Machine-learning estimates, not calculations

[ML-predicted r2SCAN+rVV10] hcp Lu (101̄1)/trigonal BaMg₂Sb₂ (0001) (remark: this method failed a lab check: work of separation): work of interfacial separation = 1.6 J/m²
[ML-predicted r2SCAN+rVV10] hexagonal NbN (101̄1)/TaN (101̄0) (P6̄2m): work of interfacial separation = 4.37 J/m²
[ML-predicted r2SCAN+rVV10] tetragonal AlGaAs₂ (100) [zincblende (110)]/orthorhombic LaGaO₃ (100): work of interfacial separation = 2 J/m²
[ML-predicted r2SCAN+rVV10] monoclinic Sc₂Si₂O₇ (110)/rhombohedral YOF (0001): work of interfacial separation = 1.05 J/m²
[ML-predicted r2SCAN+rVV10] rhombohedral KLaTe₂ (011̄2)/orthorhombic RuSb₂ (010): work of interfacial separation = 0.64 J/m²
[ML-predicted r2SCAN+rVV10] Al(111) on Sr-ended SrHfO3(101) (orthorhombic perovskite structure) (remark: this method failed a lab check: a work of adhesion's change between two substrates): work of separation (WoS) = 1.19 J/m²
[ML-predicted r2SCAN+rVV10] α-W (111)/β-Ba₂TiO₄ (001) (remark: this method failed a lab check: work of separation): work of interfacial separation = 1.34 J/m²
[ML-predicted r2SCAN+rVV10] cubic HfB₁₂ (100)/4H SiC (112̄0) (remark: this method failed a lab check: work of separation): work of interfacial separation = 3.88 J/m²